Approximate values: calculated results with some random noise added.

In the approximate r2SCAN meta-GGA description of a defect pair of a C-on-As substitution and a Be-on-Ga substitution in zinc-blende gallium monoarsenide, the lowest energy found relative to the nearest pair (charge -2, 4.7 Å apart) is -0.1 eV.
Method: approximate HSE06 hybrid DFT; property: binding energy (positive if they attract) (Fermi level at the conduction band's bottom); structure: a defect pair of a Si-on-Ga substitution and a Mg-on-Ga substitution in zinc-blende gallium monophosphide (F-43m, No. 216); value: 0.25 eV.
Checked the approximate r2SCAN+rVV10 with HSE06 band edges hole barrier from the lower sheet into the upper for the Bi2Te3/SnS vdW heterojunction (remark: unreliable, as it has next to no gap; this method failed a lab check: barrier for holes) and got 0.12 eV.
For vacancy-assisted diffusion of substitutional Ga on La sites in hexagonal lanthanum sesquioxide (q = -3), the top of the highest hop in which the guest moves expected from approximate r2SCAN meta-GGA is about 1.13 eV.
For a system consisting of substitutional O on the N site at the AlN/GaN(0001) interface (2.85×10¹⁴ per cm²), the approximate r2SCAN meta-GGA segregation energy (from the interior of AlN) is about -0.4 eV.
The approximate r2SCAN+rVV10 with HSE06 band edges electron barrier from the lower sheet into the upper for Mo0.5W0.5Te2 on PtTeS (remark: unreliable, as it has next to no gap) is about 0.9 eV.
Applied to N in place of Ge or Si at the interface of Si0.75Ge0.25 on Si(110) (1.19×10¹⁴ per cm²) (remark: another sort of site lies lower; the alloy is an ordered stand-in), approximate r2SCAN meta-GGA gives the energy relative to the main interface site (as an interstitial, in the interior of Si) as about -0.1 eV.
If approximate r2SCAN meta-GGA is used for Bi-doped Pt at 600 K, the resulting free energy of segregation to grain boundaries is about -0.77 eV.
The approximate HSE06 hybrid DFT number for the binding energy (positive if they attract) (H_i(+1) + O_i(+1) → H_i–O_i(+2)) of interstitial H next to interstitial O in monoclinic ZrO2 (P21/c) is -0.44 eV.
Density functional theory with approximate r2SCAN meta-GGA puts the transition level above valence band (+1/0) for interstitial O in beta-Si3N4 (P63/m) at -0.26 eV.
We consider vacancy-assisted diffusion of substitutional N on S sites in bulk 2H-tungsten(IV) sulfide (q = -1), for which the approximate HSE06 hybrid DFT top of the highest hop in which the guest moves is about 3.33 eV.
For reference, the approximate r2SCAN with HSE06 band edges electron barrier for the Ti–CdSe(0001) interface (remark: this method failed a lab check: a barrier's change between two contacts on one III–V crystal; this method failed a lab check: a barrier's change between two nitrides or other such compounds on Si or Ge) is -0.49 eV.
The approximate HSE06 hybrid DFT data give the energy relative to the main interface site (in place of As, in the interior of Al0.25Ga0.75As) for P in place of As at the interface of Al0.25Ga0.75As on GaAs(001) (1.56×10¹⁴ per cm²) as about -0.04 eV.
The approximate HSE06 hybrid DFT data give the binding energy (positive if they attract) (between neutral defects) for a defect pair of an interstitial H atom and a N-on-S substitution in 2H-tungsten(IV) sulfide as about 3.9 eV.
